Surrogate-model predictions

Al-vacancy-assisted migration of Al-site Lu in aluminum(III) oxide (Al2O3) in R-3c, no. 167 (corundum, 3- charge state) was studied in ML-estimated r2SCAN, where its migration barrier equals 2.57 eV.
Ga on B's site next to K on B's site in h-BN in P63/mmc was studied in ML-estimated HSE06 (remark: shallow levels aren't counted), where its (0/-) defect level above the top of the valence band equals 2.52 eV.